Output of a DFT surrogate for possibly hypothetical materials (not calculations):

When amorphous Sn98Ba2 oxide is calculated with ML-r²SCAN+rVV10 (remark: a learned potential made the glass), the density (d) is 6.52 g/cm³.